Values estimated by a neural network (not first-principles results)

ErAgS2 (Pnma), Ni on Ag's site, in the growth that favours it most by ML-r²SCAN with HSE06 band edges (remark: further charges may be stable) => defect formation energy at the valence band maximum (q = 0) 0.8 eV